# Predictions of a model fitted to DFT

formula	symmetry	method	remark	highest-frequency Γ mode without LO–TO splitting [1/cm]
K2AsPS6	#15	ML-r2SCAN+rVV10	without LO-TO splitting	592
Au32SeS15	P-43m	ML-DFT (r2SCAN)	without LO-TO splitting	376
GaCsP2	#113	ML-DFT (r2SCAN)	without LO-TO splitting	416
FeMgCu2Te4	#121	ML-r2SCAN+rVV10	without LO-TO splitting	253
GaAlCa	#129	ML-r2SCAN+U	without LO-TO splitting	292
ReFe3Sr4O12	#2	ML-r2SCAN+U	without LO-TO splitting	816
calcium diiodide (CaI2)	#164	ML-r2SCAN+rVV10	without LO-TO splitting	205
KAs3O5	#12	ML-hybrid DFT (HSE06)	without LO-TO splitting	884
Co7Y4Si4C2	#69	ML-DFT (r2SCAN)	without LO-TO splitting	786
MnHgAsO6	#15	ML-r2SCAN+U	without LO-TO splitting	717
TiLuO3Br	#12	ML-DFT (r2SCAN)	without LO-TO splitting	760
CuPNO5	#31	ML-r2SCAN+U+rVV10	without LO-TO splitting	1556
BiInO2	#166	ML-DFT (r2SCAN)	without LO-TO splitting	520
caesium tantalate (CsTaO3)	#148	ML-DFT (r2SCAN)	without LO-TO splitting	801
Si5O2N2	#4	ML-hybrid DFT (HSE06)	without LO-TO splitting	962
PtSrF6	#163	ML-DFT (r2SCAN)	without LO-TO splitting	629